Predictions of a model fitted to DFT for materials that may not exist:

[ML-r2SCAN+rVV10] Br2 Ca1 Cd1 I2 (C2/m): cohesive energy Ec = 3.04 eV/atom